Estimates for ideal, clean interfaces

We ran estimated r2SCAN+rVV10 on a P63/mmc BaAgP (10-10)/P212121 BaGeO3 (001) stack and found that its interface separation energy is 0.57 J/m².